Ca6In2PdO3 (P321) by ML-r2SCAN+rVV10 -> interband ε2 (2 eV) 7.8
LaCuZnSb2 (P4/nmm) by ML-r2SCAN+rVV10 -> interband ε2 (2 eV) 22.1
Ca2La6Al3Co13CN15 (I4/m) by ML-r2SCAN meta-GGA -> interband ε2 (2 eV) 13.5
BiNiRh2N (P4/mmm) by ML-r2SCAN meta-GGA -> interband ε2 (2 eV) 21.8